ML-HSE06+SOC gives the InAs/GaAs₁₋ₓSbₓ (x = 0.75) heterojunction, pseudomorphic on ZnTe(001) (remark: this method failed a lab check) a conduction-band offset (GaAs₀.₂₅Sb₀.₇₅ minus InAs) of 0.64 eV.

ML-HSE06+SOC predicts that the In₀.₅₆₂₅Al₀.₀₆₂₅Ga₀.₃₇₅As/InₓAl₁₋ₓAs (x = 0.4375) heterojunction, pseudomorphic on GaP(001) (remark: this method failed a lab check) has a conduction-band offset (In₀.₄₃₇₅Al₀.₅₆₂₅As minus In₀.₅₆₂₅Al₀.₀₆₂₅Ga₀.₃₇₅As) of 0.22 eV.